{"formula": "amorphous SiO2/HfO2 with a mixed-oxide dipole layer (75% Ba, 25% Th)", "xc": "ML-DFT (r2SCAN)", "remark": "a learned potential made the glass; this method failed a lab check; the HfO2 is largely crystalline", "threshold shift [V]": -1.148}
{"formula": "fcc Cu(111)/cubic TaC(100)", "xc": "ML-r2SCAN+rVV10", "remark": "this method failed a lab check", "work of separation [J/m²]": 2.40}
{"formula": "Cr2SeSBr2", "sg": "P-1", "xc": "ML-r2SCAN+rVV10", "energy of formation [eV/atom]": -1.01}
{"formula": "Bi3SbO7", "sg": "P-1", "case": "hydrogen at the oxygen position (HO)", "xc": "ML-hybrid DFT (HSE06)", "remark": "further charges may be stable", "transition level above valence band (+1/0) [eV]": 2.82}
{"formula": "HfSi3O8", "sg": "P1", "case": "Si vacancy, in the growth that favours it most", "xc": "ML-r2SCAN with HSE06 band edges", "remark": "further charges may be stable", "formation energy with Fermi level in mid gap [eV]": 5.37}
{"formula": "C4Si5O18", "sg": "C2", "xc": "ML-DFT (r2SCAN)", "energy of formation [eV/atom]": -2.20}
{"formula": "In0.875Ga0.125As0.4375P0.5625/AlGaSb (81.25% Al) heterostructure (substrate: AlAs0.25Sb0.75(001))", "xc": "ML-HSE06 + spin-orbit coupling", "remark": "this method failed a lab check", "electron barrier from the first layer into the second [eV]": 1.04}
{"formula": "Cd2Se5", "sg": "C2/m", "case": "(20-1) face", "xc": "ML-r2SCAN+rVV10", "ionization energy [eV]": 5.16}